Formula & Symmetry & System & Theory & Remark & Result \\
\hline
Pt₂HfO₆ & P2₁/c & (100) face & ML-r2SCAN & - & surface energy σ 1.58 J m⁻² \\
amorphous Sb₄₈S₂₅Se₂₇ & - & - & ML-r2SCAN+rVV10 & a learned potential made the glass & energy of formation from the elements -0.14 eV per atom \\
Cs₂AgPuI₆ & C2/m & - & ML-r2SCAN+U+rVV10 & - & hole effective mass 4.1 m_e \\
TaAlNi₆Ir₃ & R3̄m & - & ML-r2SCAN & - & shear modulus μ 107 GPa \\
C₃H₈ClNO₄ & P2₁/c & (010) face, from the bulk band edges & ML-r2SCAN & - & ionization potential (IP) 7.18 eV \\
amorphous Ge₃₈Si₃₀Se₃₂ & - & - & ML-r2SCAN with HSE06's shift & a learned potential made the glass; this method failed a lab check & estimated E_Tauc 0.95 eV \\
HfCuAl & Amm2 & Cu vacancy migration, path: the easiest & ML-r2SCAN on a learned potential's paths & - & activation energy for migration 1.28 eV \\
CaSrInNbO₆ & F4̄3m & - & ML-HSE06 & - & optical dielectric constant 4.04 \\
Ba₄Mo₃S₇ & P1̄ & at a temperature of 300 K & ML-r2SCAN & - & lattice thermal conductivity without isotope scattering 1.76 W/(m·K) \\
WGaZn & Imma & (010) surface & ML-r2SCAN & - & E_vac − EF 4.49 eV \\
amorphous Si69Al31 oxynitride with 60% N & - & - & ML-r2SCAN+rVV10 & a learned potential made the glass & density 2.94 g/cm³ \\
double perovskite Ba₂InSbO₆ & - & Ba-site K & ML-DD-RSH-CAM & further charges may be stable & (0/-) CTL above the VBM 1.27 eV \\